Compound & Method & Remark & n-type SBH [eV] \\
\hline
Rh (100)/phosphorene monolayer contact & ML-r²SCAN+rVV10 with HSE06 band edges & this method failed a lab check & 0.38 \\
ZrSiSe/MoSe2 monolayer contact & ML-r²SCAN+rVV10 with HSE06 band edges & this method failed a lab check & 1.19 \\
Cr (110)/MoSi2N4 monolayer contact & ML-r²SCAN+rVV10 with HSE06 band edges & this method failed a lab check & 0.02 \\